Values estimated by a neural network for known or invented materials.

ML-r2SCAN with HSE06's shift run on amorphous As29Te41Se30 (remark: a learned potential made the glass; this method failed a lab check) finished: estimated Tauc gap = 0.88 eV